ZnAl2GeSb4 (I-42m) by ML-DFT (r2SCAN) -> bulk elastic modulus 54 GPa
NiP₅O₁₅ (P2₁/m, #11) by ML-r2SCAN+U+rVV10 -> bulk elastic modulus 34 GPa
ordered In₀.₇₅Al₀.₂₅ (Cmcm, #63) by ML-DFT (LDA) -> bulk elastic modulus 54 GPa
YPd₃Ga₂ (P6₃/mmc, #194) by ML-DFT (r2SCAN) -> bulk elastic modulus 128 GPa
Zr5Si (Cmmm) by ML-DFT (r2SCAN) -> bulk elastic modulus 104 GPa
Mn₉Nb₁₂ZnPt₈ (Cc, #9) by ML-DFT (r2SCAN) -> bulk elastic modulus 171 GPa
LaScPt₂ (Fm3̄m, #225) by ML-DFT (LDA) -> bulk elastic modulus 126 GPa
EuNb2O3 (P4/mmm) by ML-r2SCAN+U -> bulk elastic modulus 185 GPa
Li₅C₁₆F₃ (P321, #150) by ML-DFT (r2SCAN) -> bulk elastic modulus 125 GPa
Eu₃Bi₅O₁₂ (I4̄3m, #217) by ML-DFT (r2SCAN) -> bulk elastic modulus 66 GPa
NiPt₃Ge₄S₄ (Cmcm, #63) by ML-r2SCAN+rVV10 -> bulk elastic modulus 133 GPa
BaHf₂Zn₃SnO₁₀ (P1, #1) by ML-DFT (r2SCAN) -> bulk elastic modulus 136 GPa
Ca3Mn2W2O12 (P1) by ML-r2SCAN+U -> bulk elastic modulus 146 GPa
CuAlP₂S₆ (P2₁, #4) by ML-r2SCAN+rVV10 -> bulk elastic modulus 36 GPa
Sc₂Bi₇Pd₆Rh (P3̄m1, #164) by ML-r2SCAN+rVV10 -> bulk elastic modulus 100 GPa
SnCu₆MnW₈O₃₂ (C2, #5) by ML-r2SCAN+U -> bulk elastic modulus 120 GPa
Sc₂Ag₄RuS₉ (Fmmm, #69) by ML-DFT (r2SCAN) -> bulk elastic modulus 71 GPa
Hf16Mg2Ga3N15 (C2/m) by ML-DFT (r2SCAN) -> bulk elastic modulus 219 GPa
Sr₂Sn (Fm3̄m, #225) by ML-DFT (r2SCAN) -> bulk elastic modulus 26 GPa
BaCa₈Rh₂ (C2/m, #12) by ML-DFT (r2SCAN) -> bulk elastic modulus 20 GPa
V₆RuNb (Pm3̄, #200) by ML-DFT (r2SCAN) -> bulk elastic modulus 212 GPa
La2FeIr4Ga3 (P-4m2) by ML-DFT (r2SCAN) -> bulk elastic modulus 150 GPa
W₁₈Se₃₅S (P3m1, #156) by ML-r2SCAN+rVV10 -> bulk elastic modulus 52 GPa
In₂Ga₁₅CuSn₁₂Ir₆ (Fmmm, #69) by ML-DFT (r2SCAN) -> bulk elastic modulus 92 GPa